| compound | space group | functional | remark | result |
|---|---|---|---|---|
| TlOs(PO₄)₂ | P-3 | ML-DFT (r2SCAN) | - | effective mass of electrons 4.2 m0 |
| YGa5 | Pmmn | ML-DFT (r2SCAN) | - | formation energy per atom -0.33 eV/atom |
| melt-quenched amorphous W₀.₆₁Zn₀.₂₂Ti₀.₁₇O₂.₃₉ | - | ML-r2SCAN with HSE06's shift | a learned potential made the glass; this method failed a lab check | estimated E_g (Tauc) 4.13 eV |
| Cr₃Si (trichromium silicide) | I4/mmm | ML-DFT (r2SCAN) | - | modulus of elasticity in shear 147 GPa |